Crystal; Space group; System; Functional; E_vac − E_VBM [eV]
Li2ZnSiSe4; Pc; (010) surface; ML-r2SCAN meta-GGA; 6.16
TiNiY2O6(112) surface; No. 14; -; ML-r2SCAN+U; 6.15
cesium tetrabromothallate (CsTlBr4); No. 15; (110)-oriented surface; ML-r2SCAN+rVV10; 6.74
calcium orthosilicate (Ca2SiO4); No. 19; (103)-oriented surface; ML-r2SCAN meta-GGA; 5.22
Ba2CaC6O6N6; R-3; (0001) surface; ML-r2SCAN meta-GGA; 5.71
LiMg2O6(100) surface; No. 14; -; ML-r2SCAN+rVV10; 5.54
Ga2HgTe2(10-10) surface; No. 166; -; ML-r2SCAN+rVV10; 5.13
Ti2Ba3O7(101) surface; No. 139; -; ML-r2SCAN meta-GGA; 4.18
GeSeO(100) surface; No. 198; -; ML-r2SCAN meta-GGA; 6.37
AlZnCdAgS4(102) surface; No. 82; -; ML-r2SCAN+rVV10; 6.09
YbK3Si2O7(10-10) surface; No. 193; -; ML-r2SCAN meta-GGA; 3.87
Ca2LaAgS4; P2/m; (100) surface; ML-r2SCAN meta-GGA; 5.10